These calculated values have been blurred a little, so none is exact.

The short answer is that the approximate hybrid DFT (HSE06) migration barrier (in all three dimensions) for interstitial copper (Cu_i) diffusion in zinc-blende CdTe (F-43m, 1+ charge state) is about 0.63 eV.
Applied to V_Ge-mediated Sc_Ge diffusion in rutile GeO2 (P42/mnm, 5- charge state) (remark: The guest and the vacancy have formal charges of one sign, so they may repel, and be kept together only by the definition), approximate DFT (r2SCAN) gives the migration barrier (along [0 0 1]) as about 2.8 eV.
Approximate DFT (r2SCAN) puts the migration barrier (along [0 0 1]) for Sb migration by the interstitial mechanism in SiO2 (P3221, α-quartz, charge -1) (remark: r2SCAN's barrier changed by +0.34 eV from the smaller supercell to the larger, so it may not be converged in the cell's size; The lowest form's or the saddle's largest moves, in the smaller cell and then in HSE06, add up to over 0.8 Å, so HSE06's value is less sure) at 0.84 eV.
At the approximate hybrid DFT (HSE06) level, the migration barrier (along [1 2 -1]) for interstitial gallium (Ga_i) diffusion in rhombohedral LaAlO3 (R-3c, 3+ charge state) is about 0.02 eV.
The value we adopt for the approximate DFT (r2SCAN) migration barrier (in all three dimensions) of interstitial platinum (Pt_i) diffusion in zinc-blende InP (F-43m, 1+ charge state, unpaired electrons: 1) is 0.9 eV.
Density functional theory with approximate hybrid DFT (HSE06) puts the migration barrier (in all three dimensions) for interstitial boron (B_i) diffusion in diamond-cubic Si (Fd-3m, 1+ charge state) at 0.5 eV.
Note that the approximate hybrid DFT (HSE06) migration barrier (in all three dimensions) for Mn migration by the interstitial mechanism in C (Fd-3m, diamond-cubic, charge +1) is about 2.11 eV.
At the approximate DFT (r2SCAN) level, the migration barrier (in all three dimensions) for V_In-mediated Zr_In diffusion in bixbyite In2O3 (Ia-3, 2- charge state) is 2.30 eV.
For the migration barrier (along [0 0 1]) of Zr migration by the interstitial mechanism in Si2N2O (Cmc21, orthorhombic, charge +2, unpaired electrons: 2), approximate hybrid DFT (HSE06) yields about 1.33 eV.
With the approximate hybrid DFT (HSE06) functional, the migration barrier (along [0 0 1]) for V_O-mediated C_O diffusion in polar orthorhombic HfO2 (Pca21, 2- charge state) works out to 2.91 eV.
The value we adopt for the approximate DFT (r2SCAN) migration barrier (at least along [1 2 -1]) of Zr migration by the vacancy mechanism in GaSb (F-43m, zinc-blende, on Ga's site, paired with a vacancy of Ga, charge -2) is 1.9 eV.
With exchange and correlation described by approximate hybrid DFT (HSE06), the migration barrier (in all three dimensions) for interstitial magnesium (Mg_i) diffusion in diamond-cubic C (Fd-3m, 2+ charge state) is about 2.4 eV.
